A fitted model's guesses (not calculations)

ML-DFT-HSE06 run on Ge4InNaS4Se6 (No. 5) finished: predicted VBM–CBM gap = 2.76 eV
ML-DFT-HSE06 run on GdH4O6Sb (No. 116) finished: predicted VBM–CBM gap = 5.32 eV
ML-HSE06 with spin-orbit coupling run on BeCdSe4Sn2 (No. 107) finished: predicted VBM–CBM gap = 0.18 eV
ML-DFT-HSE06 run on Bi5In5Sn6 (No. 58) finished: predicted VBM–CBM gap = 0.00 eV
ML-DFT-HSE06 run on Pr4Ta5Si4O22 (P-1) (remark: 4f levels left out) finished: predicted VBM–CBM gap = 0.99 eV
ML-DFT-HSE06 run on AlNi6V (No. 225) finished: predicted VBM–CBM gap = 0.00 eV
ML-GW (G0W0 from r2SCAN) run on Na3AlF6 (R3) finished: predicted VBM–CBM gap = 11.26 eV
ML-evGW0 run on Mo3O20PbPd7Zn3 (No. 11) finished: predicted VBM–CBM gap = 1.87 eV
ML-DFT-HSE06 run on B3S6Y (No. 1) finished: predicted VBM–CBM gap = 2.72 eV
ML-DFT-HSE06 run on AlNiAg4Te8 (C2/c) finished: predicted VBM–CBM gap = 0.00 eV
ML-DFT-HSE06 run on AgBr5Mn (No. 15) finished: predicted VBM–CBM gap = 0.00 eV
ML-DFT-HSE06 run on O6PdSbSr (No. 160) finished: predicted VBM–CBM gap = 0.04 eV
ML-DFT-HSE06 run on Sc3CsF10 (Fm-3m) finished: predicted VBM–CBM gap = 8.58 eV
ML-DFT-HSE06 run on (C4H10O2N)Br·H2O (P1) finished: predicted VBM–CBM gap = 6.33 eV
ML-DFT-HSE06 run on Na4Sn9Te11S (P2/m) finished: predicted VBM–CBM gap = 0.00 eV
ML-DFT-HSE06 run on C11H17Cl3O3 (Pc) finished: predicted VBM–CBM gap = 5.76 eV
ML-DFT-HSE06 run on AsCu7Ni16PtSb7 (No. 11) finished: predicted VBM–CBM gap = 0.00 eV
an ML model of an optimally tuned hybrid with spin-orbit coupling run on As2Ca6Se3 (No. 12) finished: predicted VBM–CBM gap = 1.91 eV
ML-GW (G0W0 from HSE06) run on BaYbHgN (F-43m) finished: predicted VBM–CBM gap = 0.28 eV
ML-DFT-HSE06 run on CuSc3Si3 (No. 62) finished: predicted VBM–CBM gap = 0.00 eV
ML-DFT-HSE06 run on Rb3Na3MgBr8 (R-3m) finished: predicted VBM–CBM gap = 5.22 eV
ML-DFT-HSE06 run on Si2S3 (P1) finished: predicted VBM–CBM gap = 3.08 eV
ML-DFT-HSE06 run on sodium orthostannate (No. 114) finished: predicted VBM–CBM gap = 3.72 eV
ML-DFT-HSE06 run on BaHo2O4 (No. 103) (remark: 4f levels left out) finished: predicted VBM–CBM gap = 4.57 eV